Estimated by a model fitted to DFT

zinc-blende SiC, vacancy on the C sublattice in the first coordination shell of a single Na interstitial | estimated HSE06 (remark: shallow levels aren't counted) | CBM-referenced depth of ε(+3/+2): 1.29 eV
alpha-Al2O3, O at an interstitial site immediately neighbouring I substituting for O | estimated HSE06 (remark: shallow levels aren't counted) | transition level below conduction band (+3/+2): 7.31 eV
wurtzite GaN, complex of an extra N atom between lattice sites and the Be interstitial at nearest-neighbour separation | estimated HSE06 (remark: shallow levels aren't counted) | charge transition level (+3/+2) below the conduction band minimum: 3.06 eV
c-Si, complex of a Cl interstitial and a Ni atom at an interstitial site | ML-predicted HSE06 (remark: shallow levels aren't counted) | energy of the +1/0 transition below the conduction band bottom: 0.12 eV
rhombohedral LaAlO3 [R-3c], Cl_i defect in the first coordination shell of Sb occupying one Al site | surrogate HSE06 (remark: shallow levels aren't counted) | +3/+2 level below the conduction band minimum: 3.63 eV